ML estimates (not simulated directly)

With ML-rev-vdW-DF2, we obtain for phosphorus(III) fluoride (Fd$\bar{3}$) an estimated VBM–CBM gap of 5.36 eV.
Calculations on amorphous Hf60Zr40 oxynitride with 21% N with ML-r²SCAN+rVV10 (remark: a learned potential made the glass) yield a formation energy of -3.25 eV atom⁻¹.
With ML-r²SCAN+rVV10 with HSE06 band edges, we obtain for the Au (001)–TiO2-ended SrTiO$_3$ (001) interface a Schottky barrier to the conduction band of 0.68 eV.
Calculations on Sn-site Si in strontium tin oxide (Pnma) with ML-r²SCAN with HSE06 band edges (remark: further charges may be stable) yield an ε(0/−) − E$_v$ of 4.14 eV.
With ML-r²SCAN+rVV10, we obtain for I4/mmm VNi3(001) on P63mc BeO(10-10) (remark: this method failed a lab check) an ideal work of separation of 1.49 J/m2.
With ML-DD-r²SCANH, we obtain for germanium disulphide (Ibam) an estimated VBM–CBM gap of 3.89 eV.
Calculations on In3S2 (R-3m) with ML-DFT-r2SCAN yield a bulk modulus B$_0$ of 38.6 GPa.
Calculations on Al$_{0.59}$Ba$_{0.14}$Hf$_{0.14}$Si$_{0.13}$O$_{1.16}$N$_{0.27}$ glass with ML-r²SCAN with HSE06's shift (remark: a learned potential made the glass; this method failed a lab check) yield an estimated Tauc gap energy E$_T$ of 4.72 eV.
With ML-r²SCAN with HSE06 band edges, we obtain for Na on Sr's site in SrSiN2 (P21/c) (remark: further charges may be stable) an ε(0/−) − E$_v$ of 0.41 eV.
Calculations on the (10$\bar{1}$2) facet of strontium metavanadate (P6$_3$/mcm) (from the bulk band edges) with ML-DFT-HSE06 yield an ionization energy of 8.51 eV.
Calculations on SbO$_5$Ta (C2/c) with ML-DD-r²SCANH with spin-orbit coupling yield an estimated VBM–CBM gap of 5.30 eV.
With ML-DFT-r2SCAN, we obtain for a neutral missing Rh atom in CoRh$_3$Sc (Pm$\bar{3}$m) (Rh-rich) a formation energy E$_f$ of 1.47 eV.
With ML-DFT-PBEsol, we obtain for the (013) facet of AgCo$_4$GaAlLi (Amm2) a surface energy per unit area of 1.59 J/m2.
Calculations on TiDy$_2$O$_5$ (Pnma) with ML-DFT-r2SCAN yield a r2SCAN-BTE orientationally averaged lattice thermal conductivity at 300 K in the isotopically pure limit of 7.4 W m-1 K-1.
Calculations on the VRh$_3$ (110) [Pm$\bar{3}$m]/PbS (100) [Fm$\bar{3}$m] interface with ML-r²SCAN+rVV10 (remark: this method failed a lab check) yield an ideal work of separation of 2.48 J/m2.
With ML-DFT-r2SCAN, we obtain for Ti3V2N6 (P63/mmc) a shear modulus μ of 184 GPa.
With ML-DFT-r2SCAN, we obtain for the PtIn$_2$/Si (100) metal-semiconductor junction, with B segregation an interfacial energy per unit area (γ$_{int}$) of 0.97 J/m2.
With ML-DFT-r2SCAN, we obtain for P in Ti at 700 K an intergranular segregation free energy of -0.67 eV.
Calculations on the CuTe (001) [Pmmn]/KZnF$_3$ (100) [Pm$\bar{3}$m] interface, fit 2 with ML-r²SCAN+rVV10 with HSE06 band edges (remark: this method failed a lab check) yield a Schottky barrier to the conduction band of 3.60 eV.
Calculations on a film of MnTi on a-SiO$_2$ with ML-DFT-r2SCAN (remark: a learned potential made the glass; this method failed a lab check) yield an effective work function of 3.71 eV.
Calculations on β-zirconium nitride bromide with ML-r²SCAN and r²SCAN+rVV10 yield a total (electronic + ionic) dielectric constant of 13.4.
With ML-r²SCAN+rVV10, we obtain for a pair of Sr_Sb and Sb_Sr antisite defects in Sr$_2$Sb$_2$Te$_5$ (P$\bar{3}$m1) (charge: 0) a site-exchange energy for two neighboring atoms of 0.18 eV.
With an ML model of a dielectric-dependent hybrid with spin–orbit coupling, we obtain for the LaSc$_{0.5}$Al$_{0.5}$O$_3$/SrSn$_{0.75}$Hf$_{0.25}$O$_3$ heterojunction, pseudomorphic on La$_{0.5}$Bi$_{0.5}$InO$_3$(001) (remark: this method failed a lab check) a valence band discontinuity ΔE$_v$ (positive if higher in LaAl$_{0.5}$Sc$_{0.5}$O$_3$) of 0.57 eV.
Calculations on RhCsP$_2$S$_7$ (C2) with ML-r²SCAN+rVV10 yield a CBM effective mass of 1.55 m₀.